Properties predicted by machine learning for materials that may not exist:

scandium disilicate [P2<sub>1</sub>/c], (0 1 0) surface by ML-r²SCAN -> predicted surface band gap 4.61 eV
RuPS<sub>3</sub> [C2/m], (0 0 1) surface by ML-r2SCAN+rVV10 -> predicted surface band gap 0.73 eV
RaBAsS4 [Pnma], (001) surface by ML-r2SCAN+rVV10 -> predicted surface band gap 2.68 eV
RbTcP<sub>2</sub>O<sub>7</sub> [P2<sub>1</sub>/c], (1 0 0) surface by ML-r2SCAN+U -> predicted surface band gap 1.00 eV
BaSr<sub>4</sub>Ni<sub>3</sub>Ge<sub>8</sub>O<sub>24</sub> [P-1], (2 1 -4) surface by ML-r2SCAN+U -> predicted surface band gap 2.93 eV
TlTiBr<sub>3</sub> [P-1], (0 0 1) surface by ML-r2SCAN+U+rVV10 -> predicted surface band gap 1.94 eV
MnInGaF<sub>6</sub> [P312], (0001) surface by ML-r2SCAN+U -> predicted surface band gap 3.59 eV
vanadium(III) phosphate [C2/m], (1 1 -1) surface by ML-r2SCAN+rVV10 -> predicted surface band gap 1.24 eV
PAsSe4 [I41md], (100) surface by ML-r²SCAN -> predicted surface band gap 0.76 eV
KHTeOCl<sub>4</sub> [P2<sub>1</sub>], (1 0 -1) surface by ML-r²SCAN -> predicted surface band gap 3.84 eV
AuSeO3 [P-1], (100) surface by ML-r2SCAN+rVV10 -> predicted surface band gap 1.22 eV
PbSe [Cmcm], (010) surface by ML-r2SCAN+rVV10 -> predicted surface band gap 1.11 eV
Sr<sub>3</sub>Se<sub>2</sub>S [P-3m1], (0001) surface by ML-r2SCAN+rVV10 -> predicted surface band gap 2.02 eV
SrLaBS<sub>4</sub> [P-1], (1 0 -1) surface by ML-r²SCAN -> predicted surface band gap 2.56 eV
Gd<sub>2</sub>OS<sub>2</sub> [Pnma], (0 0 1) surface by ML-r²SCAN -> predicted surface band gap 2.24 eV
Rb2Se [Fm-3m], (110) surface by ML-r2SCAN+rVV10 -> predicted surface band gap 1.81 eV